Approximate values from a learned model for known or invented materials (not calculations):

| crystal | symmetry | system | method | remark | result |
|---|---|---|---|---|---|
| Li2NiN6 | P4/mmm | - | ML-DFT-HSE06 | - | static dielectric constant 8 |
| monoclinic Hf$_2$SnO$_5$ (hafnium tin oxide) | #14 | aluminum replacing hafnium ($\mathrm{Al_{Hf}}$) | an ML model of the study of a defect (r²SCAN+rVV10, against HSE06's band edges, with one trapped carrier's self-interaction removed) | further charges may be stable | defect formation energy (DFE) with E$_F$ at the center of the band gap, under defect-favoring growth conditions 1.0 eV |
| monoclinic SrSi(AsO$_4$)$_2$ | #12 | strontium on the silicon site ($\mathrm{Sr_{Si}}$) | ML-DFT-HSE06 | further charges may be stable | (0/-) acceptor level above the valence band 1.3 eV |
| PbHf0.25Ti0.75O3/BaHf0.25Ge0.75O3 on Sr0.5Pb0.5ZrO3(001) | - | - | an ML model of a dielectric-dependent hybrid with spin–orbit coupling | this method failed a lab check | VBM of the first layer relative to the second layer 0.9 eV |
| BaHf$_{0.25}$Ti$_{0.75}$O$_3$/SrTiO$_3$ heterojunction on LSAT(001) | - | - | an ML model of a dielectric-dependent hybrid with spin–orbit coupling | this method failed a lab check | CBM of the second layer relative to the first layer 0.2 eV |
| Be(0001) on Na2O(111) (antifluorite structure) | - | - | ML-r²SCAN+rVV10 with HSE06 band edges | - | Schottky barrier Φ$_n$ 2.8 eV |
| tetragonal intermetallic La$_2$MgSn$_9$ | #123 | - | ML-DFT-r2SCAN | - | shear elastic modulus 17 GPa |
| orthorhombic Fr$_2$Cs$_4$K$_9$Rb$_3$I$_6$Br$_{12}$ | #38 | - | ML-r²SCAN+rVV10 | - | estimated VBM–CBM gap 4.3 eV |